Output of a DFT surrogate for known or invented materials:

Calculations on the (112) face of tetragonal RhNi₆Al intermetallic (P4/mmm) with ML-r2SCAN yield a work function of 4.92 eV.